Estimates for ideal, clean interfaces

ML-predicted r²SCAN+rVV10 gives Fm-3m Au(100) on R-3m KDyS2(10-14) (remark: this method failed a lab check: work of separation) a separation work of 1.02 J/m2.
ML-predicted r²SCAN+rVV10 gives P6_3/mmc Hf(0001) on an I-42m Cu2CdGeTe4(103) substrate (remark: this method failed a lab check: work of separation) a separation work of 2.7 J/m2.
ML-predicted r²SCAN+rVV10 predicts that P-62m Pd2Si(10-10) on a P6_3/mmc CrSb(10-10) substrate has a separation work of 2.11 J/m2.
ML-predicted r²SCAN+rVV10 predicts that I4/m Ta4N5(100) on a P6_3mc CdS(0001)A substrate (remark: this method failed a lab check: work of separation) has a separation work of 1.95 J/m2.
ML-predicted r²SCAN+rVV10 gives Pm-3m SrMg(111) on a Fm-3m Al(100) substrate a separation work of 1.67 J/m2.
ML-predicted r²SCAN+rVV10 gives Pa-3 CuS2(100) on Pm-3m ScRh3(100) a separation work of 3.08 J/m2.
ML-predicted r²SCAN+rVV10 gives I4/mcm CuAl2(110) on a Fm-3m HoTe(100) substrate a separation work of 1.4 J/m2.
ML-predicted r²SCAN+rVV10 predicts that Im-3m Fe(100) on an I4/mmm XeF2(101) substrate (remark: this method failed a lab check: work of separation) has a separation work of 2.96 J/m2.
ML-predicted r²SCAN+rVV10 predicts that Pm-3m TiRu(110) on an Im-3m W(100) substrate has a separation work of 5.24 J/m2.
ML-predicted r²SCAN+rVV10 gives P4/mmm MnPt(101) on a P6_3/mmc SrIn2P2(0001) substrate (remark: this method failed a lab check: work of separation) a separation work of 2.15 J/m2.
ML-predicted r²SCAN+rVV10 gives Fm-3m NbN(100) on a Pm-3m Ti3AlC(100) substrate a separation work of 2.95 J/m2.
ML-predicted r²SCAN+rVV10 gives P2_1/c LaVO4(001) on a P4_12_12 TeO2(110) substrate a separation work of 0.75 J/m2.
ML-predicted r²SCAN+rVV10 gives P6_3mc ZnO(11-20) on a Pm-3m TlCl(110) substrate a separation work of 0.6 J/m2.
ML-predicted r²SCAN+rVV10 predicts that P6_3/mmc Ta4AlC3(0001) on an I4_1md TaAs(103) substrate has a separation work of 3.54 J/m2.
ML-predicted r²SCAN+rVV10 gives P6_3/mmc CuS(0001) on a P6_3/mmc PtSn(10-10) substrate a separation work of 1.21 J/m2.
ML-predicted r²SCAN+rVV10 gives Fm-3m LaTe(100) on P-62m TaN(11-20) a separation work of 2.28 J/m2.
ML-predicted r²SCAN+rVV10 predicts that P-3m1 SiTe2(0001) on Fm-3m Na2S(110) (remark: this method failed a lab check: work of separation) has a separation work of 0.29 J/m2.
ML-predicted r²SCAN+rVV10 gives P4/nmm BiOBr(001) on a F-43m HfPdSn(100) substrate a separation work of 0.68 J/m2.
ML-predicted r²SCAN+rVV10 gives R3m RbIO3(11-20) on a P-3m1 CaCd2P2(0001) substrate a separation work of 0.52 J/m2.
ML-predicted r²SCAN+rVV10 gives F-43m AlSb(100) on a R3m RbIO3(11-20) substrate a separation work of 1.14 J/m2.
ML-predicted r²SCAN+rVV10 gives Pnma SnSe(100) on I-42d CuAlS2(101) a separation work of 0.4 J/m2.
ML-predicted r²SCAN+rVV10 gives I4/mmm TiAl3(001) on a P4mm BaTiO3(100) substrate (remark: this method failed a lab check: work of separation) a separation work of 2.04 J/m2.
ML-predicted r²SCAN+rVV10 gives Pnma IrGe(001) on a Pnnm CrB4(100) substrate a separation work of 3.89 J/m2.
ML-predicted r²SCAN+rVV10 gives Pm-3m YbIn(110) on P-3m1 Ta2C(0001) a separation work of 3.02 J/m2.